ML estimates for possibly hypothetical materials (not first-principles results)

Calculations on monoclinic AgIn3As (space group P21/m) with ML-r2SCAN+rVV10 yield a daylight through a 10 nm film of 15.4 %. With ML-DFT-r2SCAN, we obtain for hexagonal TiYAlGa (space group P63mc) a daylight through a 10 nm film of 27.2 %. Calculations on monoclinic Y21Sc2Si21Ge19 (space group C2/m) with ML-DFT-r2SCAN yield a daylight through a 10 nm film of 22.1 %. Calculations on Er2Lu3 (space group Im-3m) with ML-DFT-r2SCAN yield a daylight through a 10 nm film of 31.3 %. With ML-DFT-r2SCAN, we obtain for hexagonal Y3ZrPt4 (space group P-6m2) a daylight through a 10 nm film of 32.0 %. Calculations on CaCu2GaGe (space group P4/nmm) with ML-DFT-r2SCAN yield a daylight through a 10 nm film of 41.0 %. With ML-DFT-r2SCAN, we obtain for tetragonal Ba2NiZr3Sb4 (space group P-4m2) a daylight through a 10 nm film of 37.6 %. Calculations on Mg8InGaBiSb2 (space group I-42d) with ML-r2SCAN+rVV10 yield a daylight through a 10 nm film of 21.3 %. Calculations on cubic Rh3Ge (space group Pm-3n) with ML-DFT-r2SCAN yield a daylight through a 10 nm film of 10.4 %. Calculations on cubic MgRhGa (space group I-43m) with ML-DFT-r2SCAN yield a daylight through a 10 nm film of 34.3 %. With ML-DFT-r2SCAN, we obtain for Np2C (space group Pnma) a daylight through a 10 nm film of 22.0 %. Calculations on trigonal Nb3Co4Ga2 (space group P-3m1) with ML-DFT-r2SCAN yield a daylight through a 10 nm film of 13.8 %. Calculations on TaMn4O5 (space group P4/mmm) with ML-DFT-r2SCAN yield a daylight through a 10 nm film of 54.7 %. Calculations on Ba5Cu2Ga (space group I4/mcm) with ML-DFT-r2SCAN yield a daylight through a 10 nm film of 42.3 %. With ML-DFT-r2SCAN, we obtain for hexagonal Nb4PtC3 (space group P63/mmc) a daylight through a 10 nm film of 19.3 %. Calculations on MnCoGa5 (space group P4/mmm) with ML-DFT-r2SCAN yield a daylight through a 10 nm film of 19.4 %. With ML-DFT-r2SCAN, we obtain for orthorhombic YAu2Sn (space group Cmcm) a daylight through a 10 nm film of 19.0 %. With ML-DFT-r2SCAN, we obtain for cubic Zn24Ga9Cu11Pd9 (space group F-43m) a daylight through a 10 nm film of 19.0 %. Calculations on monoclinic MnGeP2 (space group C2/m) with ML-r2SCAN+rVV10 yield a daylight through a 10 nm film of 26.3 %. With ML-DFT-r2SCAN, we obtain for rhombohedral Li3B2 (space group R-3m) a daylight through a 10 nm film of 71.8 %. With ML-DFT-r2SCAN, we obtain for tetragonal Ni2GaAl (space group P4/mmm) a daylight through a 10 nm film of 40.0 %. Calculations on hexagonal BaLa2Al13Ag6Pd (space group P6/mmm) with ML-DFT-r2SCAN yield a daylight through a 10 nm film of 18.6 %. With ML-DFT-r2SCAN, we obtain for monoclinic Mg8RhGe2 (space group C2/m) a daylight through a 10 nm film of 14.6 %. With ML-DFT-r2SCAN, we obtain for hexagonal Y2CaPt2 (space group P6/mmm) a daylight through a 10 nm film of 39.8 %. Calculations on orthorhombic Mg2Pt4Si3 (space group Cmce) with ML-DFT-r2SCAN yield a daylight through a 10 nm film of 31.4 %. With ML-DFT-r2SCAN, we obtain for monoclinic Mg2Sc4Ti5Si4O2 (space group P21/m) a daylight through a 10 nm film of 26.6 %. Calculations on tetragonal Ta12NiSb3W8 (space group I-4m2) with ML-DFT-r2SCAN yield a daylight through a 10 nm film of 18.6 %. Calculations on YScAg2Ge2 (space group P3m1) with ML-DFT-r2SCAN yield a daylight through a 10 nm film of 17.9 %. With ML-DFT-r2SCAN, we obtain for tetragonal SrNiCuGe (space group P4/nmm) a daylight through a 10 nm film of 45.1 %. Calculations on orthorhombic Bi2Mg3Co2 (space group Amm2) with ML-DFT-r2SCAN yield a daylight through a 10 nm film of 22.1 %. With ML-DFT-r2SCAN, we obtain for cubic ClPtAuAl (space group F-43m) a daylight through a 10 nm film of 38.5 %. Calculations on orthorhombic LaV7Zn5 (space group Imm2) with ML-DFT-r2SCAN yield a daylight through a 10 nm film of 18.9 %.